Calculated results with some random noise added

| Crystal | Space group | System | Method | Remark | Result |
|---|---|---|---|---|---|
| silicon | - | tin atom occupying a silicon site beside gold in place of one silicon atom | approximate HSE06 | at or just beyond a band edge in HSE06 | thermodynamic +2/+1 level above the valence band -0.14 eV |
| polar orthorhombic HfO2 | - | N_O-Si_Hf pair | approximate HSE06 | - | binding energy of the pair in charge state +1 1.09 eV |
| HfZrO4 | Pc | Zn in interstitial configuration in charge state +2, ordered ferroelectric | approximate r2SCAN | - | migration enthalpy (along [1 0 0]) 1.59 eV |